Surrogate-model predictions

## KSnAs (10-10)/CsCl (100) interface
ML-predicted r2SCAN+rVV10 results
interfacial work of separation: 0.36 J/m^2

## Fm-3m Yb(110) on R-3m KLaO2(10-14)
ML-predicted r2SCAN+rVV10 results
remark: this method failed a lab check: work of separation
interfacial work of separation: 0.89 J/m^2

## fcc Co (100)/BaHCl (001) interface
ML-predicted r2SCAN+rVV10 results
remark: this method failed a lab check: work of separation
interfacial work of separation: 0.44 J/m^2

## Fm-3m Rb2SnCl6(111) on Fd-3m C(110)
ML-predicted r2SCAN+rVV10 results
interfacial work of separation: 0.3 J/m^2

## P4/nmm BiOF(001) on P-3m1 Tm2O2S(0001)
ML-predicted r2SCAN+rVV10 results
interfacial work of separation: 0.9 J/m^2

## MgCu<sub>2</sub> (100)/HoMg (100) interface
ML-predicted r2SCAN+rVV10 results
interfacial work of separation: 2.69 J/m^2

## Fm-3m Mg2Si(110) on Fm-3m Na2O(110)
ML-predicted r2SCAN+rVV10 results
interfacial work of separation: 1.16 J/m^2

## AlN (10-10)/monoclinic BiVO<sub>4</sub> (11-1) interface
ML-predicted r2SCAN+rVV10 results
interfacial work of separation: 1.39 J/m^2

## hexagonal NbN (10-11)/BaSiN<sub>2</sub> (010) interface
ML-predicted r2SCAN+rVV10 results
remark: this method failed a lab check: work of separation
interfacial work of separation: 0.53 J/m^2

## TiGe<sub>2</sub> (010)/YPt<sub>3</sub> (111) interface
ML-predicted r2SCAN+rVV10 results
interfacial work of separation: 2.97 J/m^2

## NbAs (101)/hexagonal CdS (10-10) interface
ML-predicted r2SCAN+rVV10 results
remark: this method failed a lab check: work of separation
interfacial work of separation: 1.19 J/m^2

## Pm-3m ScPt(111) on P63/mmc Nb4AlC3(0001)
ML-predicted r2SCAN+rVV10 results
interfacial work of separation: 3.54 J/m^2

## Pm-3m RuAl(100) on P21/c Ba3P14(010)
ML-predicted r2SCAN+rVV10 results
remark: this method failed a lab check: work of separation
interfacial work of separation: 4.01 J/m^2

## ZnGeAs<sub>2</sub> (101)/LiAlSi (110) interface
ML-predicted r2SCAN+rVV10 results
interfacial work of separation: 1.02 J/m^2

## BaNbO<sub>3</sub> (100)/VN (100) interface
ML-predicted r2SCAN+rVV10 results
interfacial work of separation: 2.83 J/m^2

## Fd-3m CoAl2O4(110) on I-42d CuGaSe2(110)
ML-predicted r2SCAN+rVV10 results
interfacial work of separation: 1.13 J/m^2